Surrogate-model predictions

Q: What does ML-r2SCAN+rVV10 give for the cubic Li3NbO4 (100)/orthorhombic La2TiO5 (100) interface?
A: The ideal work of separation (W_sep) is 1.04 J/m^2.

Q: What does ML-r2SCAN+rVV10 give for the tetragonal V3B2 (110)/cubic Ni (100) interface?
A: The ideal work of separation (W_sep) is 5.72 J/m^2.

Q: What does ML-r2SCAN+rVV10 give for Cmcm CaAg(010) on I41md NbP(103)?
A: The ideal work of separation (W_sep) is 1.72 J/m^2.

Q: What does ML-r2SCAN+rVV10 give for the tetragonal CuInSe2 (110)/cubic SrTiO3 (110) interface?
A: The ideal work of separation (W_sep) is 0.97 J/m^2.

Task: estimate the ML-r2SCAN+rVV10 result for Y (0001)/Ta2O5 (111) (remark: this method failed a lab check: a work of adhesion's change between two substrates).
Answer: separation work 2.67 J/m^2

Q: What does ML-r2SCAN+rVV10 give for Pm-3m SrTl(100) on Pm-3m ScAl3(100)?
A: The ideal work of separation (W_sep) is 2.05 J/m^2.

Q: What does ML-r2SCAN+rVV10 give for the cubic NbRh3 (111)/cubic LaTe (100) interface?
A: The ideal work of separation (W_sep) is 2.51 J/m^2.

Task: estimate the ML-r2SCAN+rVV10 result for the cubic Sr3SnO (110)/SiC (110) (F-43m) interface (remark: this method failed a lab check: work of separation).
Answer: ideal work of separation (W_sep) 1.52 J/m^2

Q: What does ML-r2SCAN+rVV10 give for the cubic KF (100)/cubic Be2C (111) interface?
A: The ideal work of separation (W_sep) is 0.54 J/m^2.

Task: estimate the ML-r2SCAN+rVV10 result for the cubic Cu (111)/rhombohedral ZnSnF6 (01-12) interface (remark: this method failed a lab check: work of separation).
Answer: ideal work of separation (W_sep) 0.44 J/m^2

Q: What does ML-r2SCAN+rVV10 give for the cubic Cu3VS4 (110)/orthorhombic NdRhO3 (100) interface?
A: The ideal work of separation (W_sep) is 1.39 J/m^2.

Q: What does ML-r2SCAN+rVV10 give for Sb (0001)/CaF2 (110) (remark: this method failed a lab check: a work of adhesion's change between two substrates)?
A: The separation work is 0.26 J/m^2.

Task: estimate the ML-r2SCAN+rVV10 result for the cubic Pd (111)/cubic GeTe (111) interface (remark: this method failed a lab check: work of separation).
Answer: ideal work of separation (W_sep) 2.12 J/m^2

Q: What does ML-r2SCAN+rVV10 give for the cubic Pt (110)/trigonal SrMg2As2 (10-11) interface (remark: this method failed a lab check: work of separation)?
A: The ideal work of separation (W_sep) is 2.49 J/m^2.

Q: What does ML-r2SCAN+rVV10 give for the orthorhombic Pd3Te2 (010)/cubic ZnSe (100) interface (remark: this method failed a lab check: work of separation)?
A: The ideal work of separation (W_sep) is 0.86 J/m^2.

Q: What does ML-r2SCAN+rVV10 give for the W (100) (Pm-3n)/cubic BN (100) interface (remark: this method failed a lab check: work of separation)?
A: The ideal work of separation (W_sep) is 4.39 J/m^2.

Task: estimate the ML-r2SCAN+rVV10 result for P21/m Pt6Si5(001) on P4/mmm TaRu(110).
Answer: ideal work of separation (W_sep) 4.37 J/m^2

Task: estimate the ML-r2SCAN+rVV10 result for the hexagonal NbSi2 (10-10)/tetragonal ZrAl3 (001) interface.
Answer: ideal work of separation (W_sep) 2.88 J/m^2

Q: What does ML-r2SCAN+rVV10 give for the cubic K2Te (110)/monoclinic MgV2O6 (001) interface?
A: The ideal work of separation (W_sep) is 0.51 J/m^2.

Task: estimate the ML-r2SCAN+rVV10 result for the orthorhombic Co2Si (100)/cubic Fe (110) interface.
Answer: ideal work of separation (W_sep) 4.47 J/m^2

Q: What does ML-r2SCAN+rVV10 give for Pt (111)/WO3 (−101) (remark: this method failed a lab check: a work of adhesion's change between two substrates)?
A: The separation work is 0.53 J/m^2.

Q: What does ML-r2SCAN+rVV10 give for In (101)/N-ended Ta2N (11−21) (remark: this method has passed no lab check, and failed one on pairs that react)?
A: The separation work is 1.14 J/m^2.

Q: What does ML-r2SCAN+rVV10 give for the orthorhombic Cu2SnTe3 (101)/monoclinic TaTe2 (20-1) interface?
A: The ideal work of separation (W_sep) is 0.45 J/m^2.

Q: What does ML-r2SCAN+rVV10 give for the cubic LaRu2 (111)/cubic C (111) interface (remark: this method failed a lab check: work of separation)?
A: The ideal work of separation (W_sep) is 4.38 J/m^2.